| compound | space group | system | method | remark | result |
|---|---|---|---|---|---|
| interface between AlTl and a-ZrO₂, interfacial oxygen 7 nm⁻² | - | - | ML-r2SCAN | a learned potential made the glass; this method failed a lab check | effective work function 3.89 eV |
| CsCl-type TbZn(111)/hexagonal Zr(0001) stack | - | - | ML-r2SCAN+rVV10 | this method failed a lab check | work of separation 2.89 J/m² |
| trigonal AgGaMo₂O₈ | P-3m1 | (10-14) facet, from the bulk band edges | ML-HSE06 | - | ionization energy 8.50 eV |
| tetragonal PtSi₂Sn₄Ta₂ | P4/mmm | (103) facet | ML-r2SCAN | - | surface energy 0.77 J/m2 |